Estimated by a model fitted to DFT

## Pbam Ru5Si3(010) on Pn-3m SiC2N4(110)
estimated r²SCAN+rVV10 results
remark: this method failed a lab check: work of separation
separation work: 0.9 J/m^2

## rhombohedral Bi (0001)/tetragonal MnAl (001)
estimated r²SCAN+rVV10 results
separation work: 1.5 J/m^2

## hexagonal LaCu₂ (101̄1)/cubic BaSnO₃ (110)
estimated r²SCAN+rVV10 results
remark: this method failed a lab check: work of separation
separation work: 2.4 J/m^2

## ZrSi2-type HfGe₂ (010)/cubic YZn (110)
estimated r²SCAN+rVV10 results
separation work: 2.8 J/m^2

## CsCl-type HoHg (111)/hexagonal Be (0001)
estimated r²SCAN+rVV10 results
separation work: 2.3 J/m^2

## monoclinic TiO (001)/rhombohedral Sr₂NI (101̄4)
estimated r²SCAN+rVV10 results
remark: this method failed a lab check: work of separation
separation work: 1.9 J/m^2

## hexagonal ZrB₂ (112̄0)/hexagonal Mg₃BN₃ (101̄0)
estimated r²SCAN+rVV10 results
remark: this method failed a lab check: work of separation
separation work: 2.5 J/m^2

## tetragonal CuAl₂ (110)/hexagonal VB₂ (101̄1)
estimated r²SCAN+rVV10 results
separation work: 2.3 J/m^2

## Fm-3m RaF2(111) on Fd-3m Si(111)
estimated r²SCAN+rVV10 results
separation work: 1.5 J/m^2

## cubic CoSi₂ (110)/cubic ScB₁₂ (100)
estimated r²SCAN+rVV10 results
separation work: 3.2 J/m^2

## hexagonal C (0001)/tetragonal Zr₂Si (101)
estimated r²SCAN+rVV10 results
separation work: 1.1 J/m^2

## R-3m Bi4Se3(0001) on P63/mmc Ta4AlC3(0001)
estimated r²SCAN+rVV10 results
separation work: 2.6 J/m^2

## cubic CoSi₂ (110)/rock-salt LiI (110)
estimated r²SCAN+rVV10 results
remark: this method failed a lab check: work of separation
separation work: 0.5 J/m^2

## D022 NbGa₃ (001)/cubic GaSb (100)
estimated r²SCAN+rVV10 results
remark: this method failed a lab check: work of separation
separation work: 1.7 J/m^2

## MoB₂ (011̄2)/Be (0001) interface
estimated r²SCAN+rVV10 results
remark: this method has passed no lab check, and failed one on pairs that react
ideal work of separation (W_sep): 3.3 J/m^2

## rhombohedral RbLaSe₂ (0001)/rhombohedral RbLuO₂ (101̄4)
estimated r²SCAN+rVV10 results
separation work: 0.4 J/m^2